The following values are all machine-learning estimates of the named functional's results, rather than calculations or measurements. Some random noise has been added.

System: a $\mathrm{Sc_{In}}$-$\mathrm{Li_{i}}$ pair in InP; functional: estimated HSE06 hybrid DFT; E$_b$ for neutral pair from neutral constituents (positive if bound): 0.5 eV.
Within estimated r2SCAN meta-GGA, the energy of segregation (dopant at the optimal interface site minus dopant in the semiconductor) for a single chlorine interstitial at the plane of contact between TaAl3 (relaxed from COD 4312726) and Si(100) (remark: an idealized interface) comes to -1.5 eV.
Here the solute segregation energy (energy with the dopant at its preferred interface site less that with it in the semiconductor) for an interstitial silver atom where Sc3In (relaxed from COD 2310365) meets Si(110) (remark: an idealized interface) is given by estimated r2SCAN meta-GGA as -1.8 eV.
Note that the estimated HSE06 hybrid DFT binding energy (neutral pair from neutral constituents, energy released on pairing) for a defect pair of As at the O position and Cl at the O position in rutile SnO$_2$ (P4$_2$/mnm) is about 1.31 eV.
Estimated HSE06 hybrid DFT binding energy (positive if they attract) (between neutral defects) for a Co interstitial defect adjacent to a Co substitutional on B in cubic boron arsenide (F-43m, no. 216): 1.3 eV.
For reference, the estimated r2SCAN+rVV10 work of separation for Ni(111) deposited over 1.0e15 chromium atoms per square centimetre on Pt-terminated delafossite-type PtCoO2(0001) (remark: this method has passed no lab check, and failed one on pairs that react) is about 5.0 J m-2.
The estimated HSE06 hybrid DFT binding energy (positive if they attract) (between neutral defects) for a carbon–nickel defect pair (C_i–Ni_Ge) in zincblende GeSi (ordered alloy) is 2.2 eV.
In this work, the segregation energy (negative when the best interface site is more stable than a site inside the semiconductor) for a single antimony atom replacing Si at the interface of ZrPt3 on Si(111) (remark: an idealized interface) at the estimated r2SCAN meta-GGA level is about -1.24 eV.
Property: interfacial segregation energy; system: boron at a site normally held by Ge at the interface that Ge(100) forms with Lu5Si3 (remark: an idealized interface); estimated r2SCAN meta-GGA value: about -0.87 eV.
Next is the $\mathrm{Ti_{i}}$-$\mathrm{Na_{i}}$ complex in 2H-WS$_{2}$ (P6$_{3}$/mmc), where estimated HSE06 hybrid DFT puts the E$_{b}$ for neutral defects (> 0 is attractive) at about 0.99 eV.
In this work, the binding energy E_b (positive if bound) for neutral pair from neutral constituents for Ca on Si's site next to interstitial Co in zinc-blende SiGe (F-43m, an ordered alloy) at the estimated HSE06 hybrid DFT level is 1.7 eV.
Q: What is the estimated HSE06 hybrid DFT pairing energy for neutral defects (isolated defects minus complex) for Co on Si's site next to interstitial B in diamond cubic Si (Fd-3m)? A: 2.76 eV.
With the estimated r2SCAN meta-GGA functional, the segregation energy per dopant atom for Pb (fcc) on Si(100) with a single tantalum interstitial at the interface (remark: an idealized interface) works out to -0.9 eV.
Q: What is the estimated HSE06 hybrid DFT binding energy (positive if they attract) (between neutral defects) for a defect pair of Ru substituting for Si and a Na interstitial defect in hafnium orthosilicate (HfSiO₄) (#141)? A: 5.1 eV.
The estimated r2SCAN meta-GGA result for the interface segregation energy of lithium at an interstitial site at the interface that SiGe(100) forms with La5Si3 (remark: an idealized interface) is -0.5 eV.
